Estimates for ideal, clean interfaces

| formula | functional | remark | work of separation [J/m²] |
|---|---|---|---|
| F-43m GaAs(110) on Fm-3m NaCl(110) | ML-estimated r2SCAN+rVV10 | - | 0.62 |
| Pm-3m CoGa(110) on C2/m Ni3Sn4(20-1) | ML-estimated r2SCAN+rVV10 | - | 2.42 |
| orthorhombic ZnSiN2(100)/orthorhombic CsCuO(010) interface | ML-estimated r2SCAN+rVV10 | - | 0.8 |
| tetragonal HfO2(001)/ferroelectric orthorhombic ZrO2(110) interface | ML-estimated r2SCAN+rVV10 | - | 2.27 |
| Y(0001) on BaO-ended BaSnO3(001) (cubic perovskite structure) | ML-estimated r2SCAN+rVV10 | this method failed a lab check: a work of adhesion's change between two substrates | 1.32 |
| tetragonal NbAs(001)/δ-Ni2Si(001) interface | ML-estimated r2SCAN+rVV10 | - | 4.49 |
| C40 NbGe2(10-10)/tetragonal FeNi(001) interface | ML-estimated r2SCAN+rVV10 | - | 3.24 |
| Heusler Co2MnGe(110)/orthorhombic K2PtS2(011) interface | ML-estimated r2SCAN+rVV10 | this method failed a lab check: work of separation | 0.89 |
| In(101) on a C49-type TiSi2(001) substrate | ML-estimated r2SCAN+rVV10 | this method has passed no lab check, and failed one on pairs that react | 1.45 |
| β-Ag2MoO4(111)/rhombohedral AgScO2(0001) interface | ML-estimated r2SCAN+rVV10 | - | 1.08 |
| cubic HfW2(111)/rhombohedral TlSbTe2(01-12) interface | ML-estimated r2SCAN+rVV10 | this method failed a lab check: work of separation | 2.95 |
| Pm-3m ScRh3(111) on Fm-3m SrF2(111) | ML-estimated r2SCAN+rVV10 | this method failed a lab check: work of separation | 0.67 |